| compound | symmetry | system | theory | remark | result |
|---|---|---|---|---|---|
| Ta6V4Si2C7 | Cmm2 | (001) surface plane | an ML model of the study of adsorption in HSE06+D4 (starting from r2SCAN+rVV10's structures) | - | ΔE_ads of O (HSE06-D4) -0.91 eV |
| Ba3Sr6Ca2 | C2/m | - | ML-DFT-r2SCAN | - | estimated energy band gap 0.00 eV |
| tin in copper at 600 K | - | - | ML-DFT-r2SCAN | - | grain-boundary segregation free energy ΔG_seg -0.61 eV |
| VNiPt2 | P4/mmm | - | ML-DFT (LDA) | - | bulk modulus B0 283 GPa |
| Hf4SiPt3O16 | I-4m2 | - | ML-DFT-r2SCAN | - | estimated energy band gap 2.02 eV |
| Ag2GaSbTe4 | Fmm2 | - | ML-r2SCAN+rVV10 | - | bulk modulus B0 39.5 GPa |
| cubic C (110) on cubic TmNiSb (110) | - | - | ML-r2SCAN+rVV10 with HSE06 band edges | 4f levels left out | valence band offset of C with respect to TmNiSb -0.84 eV |
| ScHgSn2Te4 | P2/m | - | ML-DFT-HSE06 | - | estimated energy band gap 0.00 eV |
| ordered Ba0.25Sr1.75CaBi2 | Pnma | temperature: 300 | ML-r2SCAN+rVV10 | - | isotope-pure κph at room temperature, averaged over directions (BTE, r2SCAN) 0.72 W m-1 K-1 |
| Bi2NiO4 | P4/ncc | (001) surface plane | ML-r2SCAN+U+rVV10 | - | valence band maximum below the vacuum level 4.63 eV |
| K2ZnSnSe4 | I-42m | - | ML-DFT-HSE06 | - | estimated energy band gap 2.62 eV |
| Ag3(AsO4)2 | P1 | - | ML-DFT-r2SCAN | - | εs 12.8 |